# Neural-network predictions (not calculations)

compound  symmetry  case  theory  remark  result
orthorhombic Sc2Ga9Ni9Pt4  Pmmm, No. 47  -  ML-DFT-r2SCAN  -  charge-current spin polarization Pj 9 %
orthorhombic Y4CrS2  Cmcm, No. 63  -  ML-r2SCAN+rVV10  -  R(633 nm) 44 %
orthorhombic Sr2BSb2F  Pnma, No. 62  -  ML-DFT-r2SCAN  -  total IR intensity 2546 km/mol
tetragonal Ti8VCo  P4/m, No. 83  -  ML-DFT-r2SCAN  -  spectral width of the hyperbolic regime 0.00 eV
tetragonal Ag4LaTe4  I-42m, No. 121  -  ML-DFT-r2SCAN  -  phonon free energy at 600 K -265 meV/atom
orthorhombic Cu3Nb2N3S  Pca2_1, No. 29  -  ML-r2SCAN+rVV10  -  volume-normalized absorption cross section of a small nanosphere in water (400–700 nm) 12 μm²/μm³
monoclinic Ti4VIr3  C2/m, No. 12  -  ML-DFT-r2SCAN  -  R(450 nm) 54 %
cubic YScZn4  F-43m, No. 216  -  ML-DFT-r2SCAN  -  position of the reflectivity dip 432 nm
cubic Fe2Ge2IrRh  F-43m, No. 216  -  ML-DFT-r2SCAN  -  absorptive part of the interband relative permittivity at 1 eV 23
hexagonal Pt2HfZr  P6_3/mmc, No. 194  -  ML-DFT-r2SCAN  -  electronic density of states at the Fermi level N(EF) 0.6 per eV per atom
cubic TiPt3  Pm-3m, No. 221  -  ML-DFT-r2SCAN  -  volume-normalized absorption cross section of a small nanosphere in water (400–700 nm) 6.2 μm²/μm³
Rh2Ru3Mg  P4/mmm  -  ML-DFT-r2SCAN  -  bandwidth of the spin-wave dispersion 474 meV
monoclinic Ge4H6MnO6  P2_1/c, No. 14  -  ML-r2SCAN+rVV10  -  stiffness coefficient c13 15 GPa
hexagonal K4Rb4CeZrO8  P6_3mc, No. 186  -  ML-DFT-r2SCAN  -  predicted smallest valence-to-conduction band separation at the same k-point 2.5 eV
monoclinic C4H16CaBr2N8O4  P2_1/c, No. 14  -  ML-r2SCAN+rVV10  -  hole DOS mass mdh 8 m0
Tl2In2Te3Se  C2  (100) surface  ML-r2SCAN+rVV10  -  mean of the two principal surface stresses (tension positive) 0.3 N/m
monoclinic BaAu3Si2  C2/m, No. 12  -  ML-DFT-r2SCAN  -  volume-normalized absorption cross section of a small nanosphere in water (400–700 nm) 20 μm²/μm³
rhombohedral CsZn2CrBr8  R-3, No. 148  -  ML-r2SCAN+rVV10 shifted to the HSE06 gap  -  Abbe coefficient 13
monoclinic AuRu2P3  C2/m, No. 12  -  ML-r2SCAN+rVV10  -  atomization energy per atom 5.0 eV/atom
rhombohedral Sc8GeAs3Te4  R-3m, No. 166  -  ML-r2SCAN+rVV10  -  Re(ε) at 633 nm 7
Fe (110) on MoN (0001)  -  -  ML-r2SCAN+rVV10  this method failed a lab check  adhesion work (no more than twice the surface energy of the metal) 4.3 J/m2
Cu2CdGeS4  Pc  -  ML-r2SCAN and HSE06  -  hydrostatic piezoelectric strain coefficient (magnitude) 0.6 pC/N
Al3In6CoB2O18  P-1  -  ML-DFT-r2SCAN  -  longitudinal acoustic velocity 7.2 km/s
monoclinic Mg5Zr2Si6Te6Se12  C2, No. 5  -  ML-r2SCAN+rVV10  -  longitudinal acoustic velocity 3.6 km/s